Surrogate-model predictions for real and hypothetical materials (not simulated directly):

Formula  Space group  System  Method  Surface formation energy [J m-2]
CaBr2F4  Fddd  (001) surface  ML-r2SCAN  0.15
(114)-oriented V3GeAs2 surface  Pnma  -  ML-r2SCAN+rVV10  1.62
Hf2Gd2C3  C2/m  (001) surface  ML-r2SCAN  1.51
(112)-oriented Lu2Sc3O7 surface  C2/m  -  ML-r2SCAN  1.30
(010)-oriented Sr3(PO4)2 surface  Cmme  -  ML-r2SCAN  0.69
(10-12)-oriented Mo2C surface  P6_3/mmc  -  ML-r2SCAN  2.89
Ce2N2Te  I4/mmm  (001) surface  ML-r2SCAN+rVV10  0.78
(01-12)-oriented Ti9C8 surface  R-3  -  ML-PBEsol  2.09
(10-11)-oriented ordered AgIn0.5Al0.5O2 surface  R-3m  -  ML-r2SCAN  1.07
(210)-oriented NbIrZn surface  F-43m  -  ML-r2SCAN  1.79
(10-1)-oriented InAu3(BrO2)4(BrO3)16 surface  P-1  -  ML-r2SCAN+rVV10  0.25
Li2Ba3V2O7Cl4  C2/m  (201) surface  ML-r2SCAN  0.38